# Approximate values from a learned model for possibly hypothetical materials

intermetallic MgAlBi (space group F-43m, cubic); ML-r2SCAN; L*: 82.8
SeMg2Al9 (space group R-3m); ML-r2SCAN; L*: 92.1
niobium silver molybdenum sulfide NbAg2MoS8 (space group Pmm2, orthorhombic); ML-r2SCAN+rVV10; L*: 62.0
Mg2Zr8Al2C3N (space group C2/m, monoclinic); ML-r2SCAN; L*: 74.8
RhPd2Au6 (space group C2/m); ML-r2SCAN; L*: 82.8
intermetallic IrPdZn17 (space group Cm, monoclinic); ML-r2SCAN; L*: 84.0
intermetallic Mg3Au2Pt (space group P4/mmm, tetragonal); ML-r2SCAN; L*: 92.2
tantalum iridium platinum sulfide Ta9IrPtS16 (space group I4mm, tetragonal); ML-r2SCAN+rVV10; L*: 62.8
Dy5Al6Ga4Ag6Sn4 (space group P4mm, tetragonal); ML-r2SCAN; L*: 81.4
intermetallic Ir2Mg3 (space group P-3m1, trigonal); ML-r2SCAN; L*: 80.4
MoZnP (space group P-62m); ML-r2SCAN; L*: 74.3
Li15Mg7Sn2GeB4 (space group P2, monoclinic); ML-r2SCAN; L*: 76.5